Properties predicted by machine learning for real and hypothetical materials (not first-principles results):

ML-r²SCAN+rVV10 with HSE06 band edges gives a tetragonal Hf3Si2 (110)/monoclinic ZrO2 (11-1) Schottky contact (remark: this method failed a lab check) an electron barrier of 0.89 eV.
ML-r²SCAN+rVV10 with HSE06 band edges gives a face-centered cubic Au (111)/orthorhombic K2PtS2 (011) Schottky contact (remark: this method failed a lab check) an electron barrier of 1.46 eV.